Surrogate-model predictions

β-gallia-structured Ga2O3 (100)/In (101) interface
functional: ML-predicted r2SCAN+rVV10
remark: this method failed a lab check: a work of adhesion's change between two substrates
ideal work of separation (W_sep): 0.48 J m⁻²

fcc Ag (110) with a delafossite PtCoO2 (01-12) overlayer
functional: ML-predicted r2SCAN+rVV10
separation work: 1.62 J m⁻²

orthorhombic Pd3S (111) with a cubic Fe (110) overlayer
functional: ML-predicted r2SCAN+rVV10
separation work: 3.35 J m⁻²

β′-NbRu (111) with an orthorhombic IrSi (010) overlayer
functional: ML-predicted r2SCAN+rVV10
separation work: 4.62 J m⁻²

orthorhombic Ba3P4 (110) with an orthorhombic InGaN2 (010) [wurtzite (10-10)] overlayer
functional: ML-predicted r2SCAN+rVV10
separation work: 1.4 J m⁻²

orthorhombic Ta3N5 (001) with a monoclinic Cu2GeS3 (010) overlayer
functional: ML-predicted r2SCAN+rVV10
separation work: 1.55 J m⁻²

cubic Fe3O4 (111) with an orthorhombic Nb2C (100) overlayer
functional: ML-predicted r2SCAN+rVV10
separation work: 3.76 J m⁻²

η′-Cu6Sn5 (110) with an orthorhombic Ru4Si3 (001) overlayer
functional: ML-predicted r2SCAN+rVV10
separation work: 3.07 J m⁻²

orthorhombic ZnSb (100) with an orthorhombic MoO3 (100) overlayer
functional: ML-predicted r2SCAN+rVV10
separation work: 0.35 J m⁻²

Si-terminated Mo3Si (110)/Ni (001) interface
functional: ML-predicted r2SCAN+rVV10
remark: this method has passed no lab check, and failed one on pairs that react
ideal work of separation (W_sep): 4.26 J m⁻²

Li3PO4 (010)/Cu3Au (111) interface
functional: ML-predicted r2SCAN+rVV10
remark: this method failed a lab check: a work of adhesion's change between two substrates
ideal work of separation (W_sep): 0.55 J m⁻²

Fm-3m Cu(100) on Cmcm HfSi2(010)
functional: ML-predicted r2SCAN+rVV10
separation work: 4.27 J m⁻²